Estimated by a model fitted to DFT

- tetragonal Ta₂B(101) on a rhombohedral PdCoO₂(01-12) substrate: ML-estimated r2SCAN+rVV10 work of separation 3.7 J/m^2
- body-centered cubic Ta(110) on a monoclinic MoO₂(100) substrate: ML-estimated r2SCAN+rVV10 work of separation 3.5 J/m^2
- Pm-3m SrMg(100) on R-3m MoB2(10-11): ML-estimated r2SCAN+rVV10 work of separation 3.3 J/m^2
- cubic Mo₃Ga(111) on a hexagonal Sc₂O₂S(0001) substrate: ML-estimated r2SCAN+rVV10 (remark: this method failed a lab check: work of separation) work of separation 1.9 J/m^2
- cubic LaRu₂(111) on a cubic YP(100) substrate: ML-estimated r2SCAN+rVV10 work of separation 1.6 J/m^2
- orthorhombic Ni₂Si(001) on an orthorhombic MgTi₂O₅(001) substrate: ML-estimated r2SCAN+rVV10 (remark: this method failed a lab check: work of separation) work of separation 1.6 J/m^2
- hexagonal NbSe₂(0001) on an α-NaFeO2-type KBiS₂(11-20) substrate: ML-estimated r2SCAN+rVV10 (remark: this method failed a lab check: work of separation) work of separation 0.4 J/m^2
- face-centered cubic Au(111) on a chalcopyrite CuBS₂(103) substrate: ML-estimated r2SCAN+rVV10 (remark: this method failed a lab check: work of separation) work of separation 0.9 J/m^2